- Ca2TiSiO6 (C2/m): ML-r²SCAN+rVV10 estimated SOC-corrected minimum direct gap 2.91 eV
- Rb$_2$Sb$_2$OF$_{10}$ (P3m1): ML-DFT (r2SCAN) estimated SOC-corrected minimum direct gap 4.90 eV
- CoIrSb$_6$ (C2/m): ML-hybrid DFT (HSE06) estimated SOC-corrected minimum direct gap 0.37 eV
- Rb$_{14}$Sr$_2$I$_9$Cl$_9$ (R3m): ML-hybrid DFT (HSE06) estimated SOC-corrected minimum direct gap 4.67 eV